Estimates, from a fitted model

Columns: ML-estimated highest phonon frequency [wavenumbers]; ML-estimated Debye temperature [kelvin]; ML-estimated thermal conductivity κ [W/mK]; ML-estimated polycrystalline shear modulus [GPa]
potassium palladium nitride K₂PdN₂: 1100, 266, 3.23, 19
FeAsSe₃: 310, 202, 3.13, 17
zirconium tetrabromide (ZrBr₄): 290, 127, 0.93, 6.2
Mn0.92Fe0.08CrF5: 640, 407, 2.35, 36
Zr₀.₁Ge₀.₉O₂: 920, 515, 8.0, 60
TlGeI₃: 170, 114, 0.321, 7.6
Bi₁₆F₂H₈N₂O₂: 1100, 134, 1.98, 13
ScRb₃P₂O₈ (No. 147): 1100, 398, 1.79, 35
ZrOF2: 690, 454, 5.00, 59
InSb3: 150, 175, 12.5, 18
CsNbOF4: 960, 198, 0.78, 12
lutetium tantalum niobium oxide LuTa₀.₈Nb₀.₂O₄: 830, 389, 2.52, 75
rubidium cobalt oxide RbCoO₂: 700, 308, 5.2, 27
cadmium mercury telluride Cd₀.₅₁Hg₀.₄₉Te: 150, 144, 1.26, 14
lithium cadmium phosphide Li₄CdP₂: 430, 403, 3.16, 27
EuAsTe: 190, 203, 1.58, 26